| Formula | Functional | Remark | Effective work function of the metal on the dielectric [eV] |
|---|---|---|---|
| Mo3W on amorphous ZrO2 with 2 O/nm² between them | ML-r²SCAN | a learned potential made the glass; this method failed a lab check | 4.1 |
| IrPd/HfSiO4 | ML-r²SCAN | a learned potential made the glass; this method failed a lab check | 5.0 |
| Ru3Al/ZrO2 | ML-r²SCAN | a learned potential made the glass; this method failed a lab check | 4.3 |
| CrMo/SiO2 | ML-r²SCAN | a learned potential made the glass; this method failed a lab check | 4.0 |